At the ML-r2SCAN with HSE06's shift level, a-B24.8Ti18.7O20.3N36.2 (remark: a learned potential made the glass; this method failed a lab check) shows a predicted optical band gap (Tauc) of 3.11 eV.
At the ML-r2SCAN with HSE06's shift level, amorphous Sn75W15Zn10 oxide (remark: a learned potential made the glass; this method failed a lab check) shows a predicted optical band gap (Tauc) of 3.05 eV.
At the ML-r2SCAN with HSE06's shift level, a-Si28.2B11.5O33.1N27.1 (remark: a learned potential made the glass; this method failed a lab check) shows a predicted optical band gap (Tauc) of 5.16 eV.
According to ML-r2SCAN with HSE06's shift, amorphous Al14Se63S23 (remark: a learned potential made the glass; this method failed a lab check) has a predicted optical band gap (Tauc) of 1.48 eV.
According to ML-r2SCAN with HSE06's shift, amorphous Si59La34Ca7 oxide (remark: a learned potential made the glass; this method failed a lab check) has a predicted optical band gap (Tauc) of 6.46 eV.
At the ML-r2SCAN with HSE06's shift level, a-Al-Ba-O (cation ratio Al:Ba = 87:13) (remark: a learned potential made the glass; this method failed a lab check) shows a predicted optical band gap (Tauc) of 5.65 eV.
At the ML-r2SCAN with HSE06's shift level, a-Al-Zr-La-Si-O (cation ratio Al:Zr:La:Si = 42:33:18:7) (remark: a learned potential made the glass; this method failed a lab check) shows a predicted optical band gap (Tauc) of 5.56 eV.
According to ML-r2SCAN with HSE06's shift, amorphous B53Ba47 oxide (remark: a learned potential made the glass; this method failed a lab check) has a predicted optical band gap (Tauc) of 5.64 eV.